CaAlZn4InSeS7 [P1] was studied in ML-r2SCAN+rVV10, where its energy of formation equals -1.12 eV/atom.
monolayer h-BN on Y(10-10) was studied in ML-r2SCAN+rVV10, where its unrelaxed work of separation equals 0.82 J/m².
Within ML-r²SCAN, HfGe2 on AlSb(110) is found to have an interface energy of 0.87 J/m².
Within ML-r²SCAN, Ra3In2Ga2N6 [C2/c] is found to have an estimated band gap of 1.18 eV.
Cu(111) on a Sr-terminated SrZrO3(010) substrate was studied in ML-r2SCAN+rVV10 (remark: this method failed a lab check), where its work of separation equals 0.93 J/m².
A (01-11) slab of Nb3Fe8Sn [P3m1] was studied in ML-r²SCAN, where its adsorption energy of O by r2SCAN equals -2.18 eV.
Within ML-r2SCAN+rVV10, TiBiOx glass (Ti:Bi = 71:29) (remark: a learned potential made the glass) is found to have a formation energy of -2.82 eV/atom.
Within ML-r2SCAN+rVV10, Li3NiAg2Pd [C2/m] is found to have a shear modulus of 26.5 GPa.
Y5InCu3SiNi3 [P2_1/m] was studied in ML-r²SCAN, where its bulk modulus equals 88 GPa.
Within ML-r2SCAN+rVV10, Na2RbBiCl6 [R3] is found to have an energy of formation of -1.82 eV/atom.
As–Sb–Te–Se glass (31 at.% As, 5 at.% Sb, 49 at.% Te and 15 at.% Se) was studied in ML-r2SCAN with HSE06's shift (remark: a learned potential made the glass; this method failed a lab check), where its estimated Tauc gap equals 0.77 eV.
Mo3Ga on 4H-SiC(0001) was studied in ML-r2SCAN with HSE06 band edges (remark: this method failed a lab check), where its electron barrier equals 1.09 eV.